Surrogate-model predictions

Within ML-predicted r²SCAN+rVV10, P4/mmm TiAl(101) on Pm-3m Sr3SnO(100) is found to have a work per unit area to separate the interface into two free surfaces of 1.73 J m-2.
tetragonal W2B(101) on a hexagonal TaB2(0001) substrate was studied in ML-predicted r²SCAN+rVV10, where its work per unit area to separate the interface into two free surfaces equals 5.8 J m-2.